Formula  Space group  Method  λ<sub>dip</sub> (reflectance) [nm]
RhIrZr  I4mm  ML-r2SCAN  489
Ga<sub>3</sub>V<sub>4</sub>Ge  P4/mmm  ML-r2SCAN  526
CuLaGeN  P4/nmm  ML-r2SCAN  544
Al<sub>2</sub>Pd<sub>4</sub>TiHf  P-6m2  ML-r2SCAN  626
AgCa<sub>2</sub>Al<sub>3</sub>  P4/mmm  ML-r2SCAN  473
Sr<sub>6</sub>ZnCu<sub>4</sub>Si<sub>9</sub>Ru<sub>2</sub>C<sub>8</sub>  P-62m  ML-r2SCAN  521
Os<sub>2</sub>ZrHo<sub>2</sub>Si<sub>3</sub>  Cmcm  ML-r2SCAN  535
Mg<sub>7</sub>NbAg<sub>4</sub>GeRh  Imm2  ML-r2SCAN  497
Ca<sub>3</sub>Ce<sub>2</sub>AlSi<sub>6</sub>Ru<sub>13</sub>  Fm-3m  ML-r2SCAN  513
OsRh2Ir3  C2/m  ML-r2SCAN  493
InY  Pm-3m  ML-r2SCAN  578
Al<sub>3</sub>NbLa<sub>2</sub>  Fmmm  ML-r2SCAN  594
Ga<sub>3</sub>Co<sub>4</sub>Nb  I4/mmm  ML-r2SCAN  619
Ga<sub>2</sub>PdMg<sub>4</sub>  R-3m  ML-r2SCAN  639
SnRu<sub>6</sub>Zr<sub>5</sub>  Immm  ML-r2SCAN  519
Al<sub>5</sub>Zr<sub>6</sub>Sb  Immm  ML-r2SCAN  524
Mg3Pt12Ge  P4/mmm  ML-r2SCAN  670
LaCaGeP  P4/nmm  ML-r2SCAN  525
CuPt<sub>4</sub>La<sub>2</sub>S<sub>3</sub>  P-4m2  ML-r2SCAN  540
Bi<sub>3</sub>AgBa  Pmn2<sub>1</sub>  ML-r2SCAN+rVV10  481
Cu<sub>4</sub>AlMg<sub>6</sub>Ge  P6/mmm  ML-r2SCAN  550
ThIr4Os  Cmmm  ML-r2SCAN  467
Sn<sub>2</sub>Ga<sub>2</sub>Sr  I4/mmm  ML-r2SCAN  595
Ca3Fe  P42/mnm  ML-r2SCAN  487